# ML estimates for materials that may not exist (not first-principles results)

With ML-r2SCAN+rVV10, we obtain for the (110) surface plane of HfSb2O5 (space group No. 15) an ionization potential of 5.9 eV.
With ML-r2SCAN+rVV10, we obtain for the (11-20) surface plane of InMg2SbTe2 (space group No. 156) an ionization potential of 5.3 eV.
With ML-DFT (r2SCAN), we obtain for the (10-1) surface of Mg3Ga3N5 (space group P-1) an ionization potential of 4.3 eV.
With ML-DFT (r2SCAN), we obtain for the (100) surface plane of KLiN2O6 (space group No. 113) an ionization potential of 6.8 eV.
Calculations on the (101) surface plane of Na2RaF4 (space group No. 62) with ML-DFT (r2SCAN) yield an ionization potential of 6.6 eV.
Calculations on the (0001) surface plane of GaRb3O3 (space group No. 176) with ML-DFT (r2SCAN) yield an ionization potential of 3.6 eV.
With ML-r2SCAN+rVV10, we obtain for the (010) surface plane of CdCa2Se3 (space group No. 9) an ionization potential of 5.7 eV.
With ML-r2SCAN+U, we obtain for the (101) surface of Ba5Cu2O8 (space group I4/mmm) an ionization potential of 4.2 eV.
With ML-DFT (r2SCAN), we obtain for the (10-14) surface plane of NpAc3K3S8 (space group No. 166) an ionization potential of 4.3 eV.
With ML-DFT (r2SCAN), we obtain for the (01-15) surface plane of AgCd2Gd4AsO11 (space group No. 166) an ionization potential of 5.0 eV.
With ML-r2SCAN+U, we obtain for the (210) surface of AlCrO4 (space group P-421m) an ionization potential of 6.9 eV.
Calculations on the (11-20) surface plane of HgMg2OSe2 (space group No. 156) with ML-r2SCAN+rVV10 yield an ionization potential of 5.7 eV.
Calculations on the (100) surface of IrPS (space group P213) with ML-DFT (r2SCAN) yield an ionization potential of 5.3 eV.
With ML-DFT (r2SCAN), we obtain for the (01-12) surface plane of ZrSnBa2O6 (space group No. 148) an ionization potential of 4.7 eV.
With ML-r2SCAN+rVV10, we obtain for the (110) surface of Cd2ZnSeS2 (space group Cmc21) an ionization potential of 6.3 eV.
With ML-r2SCAN+U, we obtain for the (100) surface of CrY2F9 (space group Cmcm) an ionization potential of 7.8 eV.
With ML-DFT (r2SCAN), we obtain for the (110) surface plane of Cd3Nd2Ba4Se10 (space group No. 36) (remark: 4f levels left out) an ionization potential of 5.2 eV.
Calculations on the (112) surface plane of Cs2CaF8 (space group No. 124) with ML-DFT (r2SCAN) yield an ionization potential of 7.8 eV.
Calculations on the (0001) surface of PaFe6H3O12 (space group P321) with ML-r2SCAN+U yield an ionization potential of 4.6 eV.
With ML-r2SCAN+D4, we obtain for the (11-3) surface of GeSiSe3 (space group P21/c) an ionization potential of 5.6 eV.
With ML-DFT (r2SCAN), we obtain for the (210) surface plane of Ta2Ca4O9 (space group No. 14) an ionization potential of 5.8 eV.
Calculations on the (103) surface plane of SnGaCa2N3 (space group No. 129) with ML-DFT (r2SCAN) yield an ionization potential of 3.5 eV.
Calculations on the (20-1) surface plane of RaLi4B2N4 (space group No. 6) with ML-r2SCAN+rVV10 yield an ionization potential of 3.0 eV.
Calculations on the (3-11) surface plane of Ag2C2O5 (space group No. 1) with ML-DFT (r2SCAN) yield an ionization potential of 5.9 eV.
With ML-r2SCAN+rVV10, we obtain for the (110) surface of MgSiP2 (space group I-42d) an ionization potential of 5.8 eV.
Calculations on the (021) surface plane of LaI2H (space group No. 63) with ML-r2SCAN+rVV10 yield an ionization potential of 6.4 eV.
With ML-DFT (r2SCAN), we obtain for the (010) surface plane of Ru3OsBa2Rb4O14 (space group No. 2) an ionization potential of 3.2 eV.
With ML-DFT (r2SCAN), we obtain for the (010) surface plane of NaAl3C6 (space group No. 31) an ionization potential of 2.1 eV.
Calculations on the (0001) surface plane of CsYC2O6 (space group No. 148) with ML-DFT (r2SCAN) yield an ionization potential of 4.6 eV.
With ML-DFT (r2SCAN), we obtain for the (111) surface of Y2BiIr3O12 (space group P4bm) an ionization potential of 5.5 eV.
Calculations on the (102) surface plane of YLa15Si24O72 (space group No. 1) with ML-DFT (r2SCAN) yield an ionization potential of 6.2 eV.
With ML-DFT (r2SCAN), we obtain for the (111) surface plane of MgCaSi2O6 (space group No. 15) an ionization potential of 6.5 eV.